Formula; Symmetry; System; Functional; Remark; Result
monoclinic Sr₄CaLu₂ZrO₁₀; Cm; -; ML-r2SCAN; without LO-TO splitting; highest optical phonon frequency at Γ 650 cm-1
orthorhombic K₂TcOCl₅; Pnma; -; ML-r²SCAN+rVV10; -; bulk modulus B0 18 GPa
monoclinic La₇Mg₄ZnSi₇Ag₄; P2₁/m; -; ML-r2SCAN; -; estimated energy gap 0.0 eV
orthorhombic HgGa₂CN₄; Pmn2₁; (110) surface plane; ML-r2SCAN; -; VBM depth below vacuum 5.6 eV
MoSi₂(001)/CuGaSe₂(110) interface; -; -; ML-r²SCAN+rVV10; this method failed a lab check; separation work 1.3 J m⁻²
Sr2TeAsPO9; Pnnn; -; ML-r2SCAN; without LO-TO splitting; highest optical phonon frequency at Γ 1126 cm-1
tetragonal Dy₄Sb₃Se; I4/mmm; (100) surface plane; ML-RPBE; -; DFT (RPBE) adsorption energy for N* 0.6 eV
Zr2Si on H-terminated diamond(001); -; -; ML-r²SCAN with HSE06 band edges; this method failed a lab check; n-type Schottky barrier 4.4 eV
MgFeAlTe4; P3m1; -; ML-r²SCANh; -; static εr 13
Mg5Sc2Cu3Sn3PtAu3; P4/nmm; -; ML-r2SCAN; -; bulk modulus B0 91 GPa
monolayer SnS2 on Ti2CCl2; -; -; ML-r²SCAN+rVV10 with HSE06 band edges; this method failed a lab check; n-type Schottky barrier 0.3 eV
ScPdAgGa; F-43m; (211) surface; ML-r2SCAN; -; workfunction 3.8 eV